About these data: all values are estimated by a machine-learned model of the named method and are neither calculated nor measured. Some random noise has been added.

Question: For the interface between Pt(111) and La2O3(0001) (A-type sesquioxide structure) containing 7.5 atoms/nm² of B (remark: not checked against measurements), what is the relaxed separation energy per unit area in ML-r2SCAN? Answer: 1.82 J/m².
The ML-r2SCAN functional places the dopant segregation energy (positive if the dopant prefers the semiconductor interior to every interface site) for substitutional Sn at the interface between ZrSi2 (C49) and Si(110) (remark: an idealized interface) at -0.3 eV.
The ML-r2SCAN+rVV10 result for the relaxed work of adhesion of Ba(110) on TiN(110) (rock salt structure) with 2/3 ML of C between them (remark: this method has passed no lab check, and failed one on pairs that react) is about 2.5 J/m².
ML-HSE06 predicts the interstitial binding energy (relative to the existing neutral cluster and a distant neutral interstitial, positive if bound) for a complex of one vacancy and two Be on adjoining lattice sites in silicon with the Pt interstitial attached to be 3.8 eV.
What does ML-HSE06 give for the binding energy (separated minus paired, all defects neutral) of Co at an interstitial site and F at an interstitial site side by side in Ge (Fd-3m)? 0.8 eV.
ML-HSE06 | a defect pair in HfSiO4 (I41/amd) with a single Be atom replacing Hf next to vanadium at a site normally held by Hf | pairing energy (isolated neutral defects minus neutral pair, positive if bound) | 5.7 eV
Our ML-r2SCAN estimate of the segregation energy (best interface site versus semiconductor bulk, negative values favour pile-up) for V3Ge on Si(111) with the S interstitial at the interface (remark: an idealized interface) is -1.7 eV.
Going by ML-r2SCAN, the segregation energy (final minus initial energy as the dopant leaves the semiconductor interior for the best interface site) for the Ti_i defect at the interface of Si(111) with an overlayer of Zr (remark: an idealized interface) should be -2.8 eV.
Property: defect binding energy (pair and separate parts all uncharged, positive means bound); system: the first-neighbour pair formed by one Cd atom in place of a host Ge atom and a single F interstitial in SiGe (F-43m); ML-HSE06 value: 1.3 eV.
The ML-r2SCAN prediction for the relaxed separation energy per unit area of the Cu(111)/N-ended tungsten carbide-type TaN(0001) interface with 7.7 H atoms per square nanometre (remark: not checked against measurements) is 0.3 J/m².
In the ML-r2SCAN+rVV10 description of AlN(11-20) (wurtzite structure) coated with Ta(110), with an amount of O equivalent to 0.23 ML at the boundary (remark: this method failed its lab check), the work of separation after relaxation is 2.08 J/m².
For the C-on-Se substitution in the first coordination shell of Zn at a site normally held by Mo in monolayer MoSe2, the pair stabilization energy (energy saved by combining two neutral defects into a neutral complex) expected from ML-HSE06 is about 1.21 eV.
